Machine-learning estimates, not calculations

crystal  symmetry  system  method  remark  result
rutile GeO2  P42/mnm  Ca on Ge's site next to interstitial N  ML-estimated HSE06  shallow levels aren't counted  charge-state transition level (+2/+1) referenced to the VBM 0.22 eV
h-boron nitride  P63/mmc  P_N–Li_B  estimated HSE06  shallow levels aren't counted  charge-state transition level (0/−1) referenced to the VBM 3.04 eV
corundum (aluminium oxide)  -  H_i–Cr_i  ML-predicted HSE06  shallow levels aren't counted  charge-state transition level (+2/+1) referenced to the VBM 3.94 eV
zinc-blende gallium(III) arsenide  -  K_Ga–Al_Ga  ML-HSE06  shallow levels aren't counted  charge-state transition level (−1/−2) referenced to the VBM 0.58 eV
zinc-blende silicon carbide  -  S_C–Ca_C  ML-HSE06  shallow levels aren't counted  charge-state transition level (+2/+1) referenced to the VBM 0.9 eV
monoclinic zirconium oxide  -  N_i–K_i  ML-HSE06  shallow levels aren't counted  charge-state transition level (+4/+3) referenced to the VBM 0.94 eV
alpha-gallium(III) nitride  -  O_i–C_Ga  surrogate HSE06  shallow levels aren't counted  charge-state transition level (+1/−1) referenced to the VBM 2.1 eV
wurtzite beryllia  -  Cu_i–Li_Be  estimated HSE06  shallow levels aren't counted  charge-state transition level (+1/0) referenced to the VBM 3.65 eV
monoclinic gallia  -  Cu_i–Mg_Ga  ML-HSE06  shallow levels aren't counted  charge-state transition level (+1/0) referenced to the VBM 2.38 eV
rutile stannic oxide  -  C_O–Al_Sn  surrogate HSE06  shallow levels aren't counted  charge-state transition level (+3/+1) referenced to the VBM 2.03 eV
bixbyite indium sesquioxide  Ia-3  Li_i–Te_O  surrogate HSE06  shallow levels aren't counted  charge-state transition level (+7/+5) referenced to the VBM 0.34 eV
2H-molybdenum(IV) sulfide  -  O_i–C_i  ML-estimated HSE06  shallow levels aren't counted  charge-state transition level (+1/0) referenced to the VBM 0.74 eV
2H-aluminum nitride  -  Vac_Al–W_Al  ML-predicted HSE06  shallow levels aren't counted  charge-state transition level (0/−1) referenced to the VBM 2.97 eV
alpha-quartz SiO2  P3221  Te on O's site next to interstitial Na  ML-predicted HSE06  shallow levels aren't counted  charge-state transition level (+1/−1) referenced to the VBM 6.06 eV
cubic calcium fluoride  -  Cu_i–Vac_Ca  ML-HSE06  shallow levels aren't counted  charge-state transition level (+1/0) referenced to the VBM 1.73 eV
cubic Sc2O3  Ia-3  F on O's site next to interstitial Be  estimated HSE06  shallow levels aren't counted  charge-state transition level (+3/+1) referenced to the VBM 4.23 eV